Estimates, from a fitted model

# ML-estimated point of fusion [K]; ML-estimated enthalpy of formation ΔH_f [eV per atom]; ML-estimated linear thermal expansion coefficient [ppm/°C]; ML-estimated elastic modulus [GPa]
Sr$_{2}$TeO$_{5}$ | 1900 -2.46 12 150
P3B5 | 2100 -0.39 4.8 350
Cs$_{0.2}$In$_{0.8}$Cl$_{3}$ | 580 -1.43 29 19
Cs$_{2}$SnAs$_{2}$Se$_{6}$ | 770 -0.65 27 24
Ti$_{2.31}$Sn$_{1.69}$ | 1800 -0.48 12 150
YbIn2 | 1300 -0.50 18 73
ReCdEuSe$_{4}$ | 1300 -0.94 10 50
LiGaH4 (P21/c) | 330 -0.14 32 18